Approximate values from a learned model (not simulated directly).

Calculations on RuCa2O4 (I4/mmm, No. 139) with ML-HSE yield a predicted energy band gap of 0.00 eV.
Calculations on Cu3MnKSeCl13 (P1, No. 1) with ML-HSE yield a predicted energy band gap of 0.98 eV.